Output of a DFT surrogate for known or invented materials (not calculations)

ML-r²SCAN+rVV10 with HSE06 band edges run on Pa-3 PtP2(100)/I41/a SrZnF4(112) heterointerface finished: hole barrier from PtP2 into SrZnF4 = 4.59 eV
ML-r²SCAN+rVV10 with HSE06 band edges run on F-43m ThNiSn(100) on P42/mnm MnO2(110) finished: hole barrier from ThNiSn into MnO2 = 1.47 eV
ML-r2SCAN run on Sn3Mn2Cr4Zr3 [I4/mmm, no. 139] finished: ΔE_f = -0.19 eV per atom
ML-r2SCAN run on glassy In0.77Sn0.14Ga0.09O1.57 (remark: a learned potential made the glass) finished: ε(0) = 15.7
ML-r²SCAN with HSE06 band edges run on Zn3CaO4 [Cm, no. 8], substitutional lithium impurity at the calcium site (Li_Ca) (remark: further charges may be stable) finished: ε(-/0) − E_v = 1.27 eV
an ML model of the study of adsorption in HSE06+D4 (starting from r²SCAN's structures) run on ZnCd2LaP3 [P63/mmc, no. 194], (10-10) surface finished: E_ads of CO (HSE06+D4) = -0.43 eV
ML-r2SCAN run on Sc6As5P [C2/m, no. 12] finished: incompressibility = 93 GPa
ML-r2SCAN run on Lu3Ca on amorphous ZrO2 (remark: a learned potential made the glass) finished: unrelaxed W_sep = 4.47 J m-2